Predictions of a model fitted to DFT for real and hypothetical materials.

* Mg4Ge2As3Ru7 (Cmcm): ML-r2SCAN interband imaginary permittivity ε″ at 1.5 eV 19.8
* SnTaSe4 (P2/m): ML-r2SCAN+rVV10 interband imaginary permittivity ε″ at 1.5 eV 10.5
* ZnAuPt6 (P-1): ML-r2SCAN interband imaginary permittivity ε″ at 1.5 eV 35.5
* AgCuMgSc (F-43m): ML-r2SCAN interband imaginary permittivity ε″ at 1.5 eV 7.2
* InRhYSc (F-43m): ML-r2SCAN interband imaginary permittivity ε″ at 1.5 eV 8.6
* Cu3Pt4Mn (I4/mmm): ML-r2SCAN interband imaginary permittivity ε″ at 1.5 eV 30.8
* Sn2Y16Sb3As3Se8 (Pmmm): ML-r2SCAN+rVV10 interband imaginary permittivity ε″ at 1.5 eV 5.43
* Y2C2Te (I41/amd): ML-r2SCAN interband imaginary permittivity ε″ at 1.5 eV 8.0
* In3Os2Sc3 (P-62m): ML-r2SCAN interband imaginary permittivity ε″ at 1.5 eV 26.0
* GaNd2Te (Cmcm): ML-r2SCAN interband imaginary permittivity ε″ at 1.5 eV 12.8
* SrNiAl3 (Pnma): ML-r2SCAN interband imaginary permittivity ε″ at 1.5 eV 21.1
* BiGaNb2Hf5C4 (P-6m2): ML-r2SCAN interband imaginary permittivity ε″ at 1.5 eV 25.5
* Mg3RhCa2Si4 (P-4m2): ML-r2SCAN interband imaginary permittivity ε″ at 1.5 eV 13.3
* WOs5Mo2Cr4Ta (Pc): ML-r2SCAN interband imaginary permittivity ε″ at 1.5 eV 42.5
* RhIn4 (P4/mmm): ML-r2SCAN interband imaginary permittivity ε″ at 1.5 eV 15.8
* In8AuY2 (P4/mmm): ML-r2SCAN interband imaginary permittivity ε″ at 1.5 eV 34.2